Properties predicted by machine learning (not simulated directly)

Crystal & Theory & Predicted E_g(second layer) [eV] \\
\hline
In0.3125Al0.6875As0.0625P0.9375/GaP1−xSbx (x = 0.5) heterojunction on GaAs(110) & ML-HSE06 with spin–orbit coupling & 1.09 \\
In0.625Ga0.375As0.875P0.125/AlSb heterojunction on InP(001) & ML-HSE06 with spin–orbit coupling & 1.05 \\
MgS1−xSex (x = 0.125)/AlAs1−xPx (x = 0.4375) heterojunction on GaAs(110) & ML-HSE06 with spin–orbit coupling & 2.07 \\
Al0.4375Ga0.5625As0.375P0.625/InxAl1−xAs (x = 0.375) heterojunction on Cd0.625Mg0.375S(110) & ML-HSE06 with spin–orbit coupling & 1.74 \\
In0.5Al0.375Ga0.125As0.125P0.875/Al0.25Ga0.75As0.625Sb0.375 on In0.875Al0.125As(110) & ML-HSE06 with spin–orbit coupling & 0.553 \\
GaAs/In0.6875Ga0.3125As0.5P0.5 on GaAs(001) & ML-HSE06 with spin–orbit coupling & 1.08 \\
InxGa1−xAs (x = 0.75)/InxGa1−xAs (x = 0.875) heterojunction on InP(110) & ML-HSE06 with spin–orbit coupling & 0.384 \\
In0.4375Ga0.5625As0.375Sb0.625/In0.125Al0.0625Ga0.8125As0.0625Sb0.9375 heterojunction on In0.25Al0.75As(001) & ML-HSE06 with spin–orbit coupling & 0.527 \\
InxAl1−xP (x = 0.75)/In0.125Al0.125Ga0.75P heterojunction on GaAs(001) & ML-HSE06 with spin–orbit coupling & 1.82 \\
MgS/In0.125Al0.5Ga0.375As heterojunction on AlP(001) & ML-HSE06 with spin–orbit coupling & 1.58 \\
CdTe/HgxMg1−xTe (x = 0.4375) heterojunction on CdTe(110) & ML-HSE06 with spin–orbit coupling & 1.31 \\
AlxGa1−xAs (x = 0.3125)/InxGa1−xP (x = 0.9375) heterojunction on GaP(001) & ML-HSE06 with spin–orbit coupling & 1.28 \\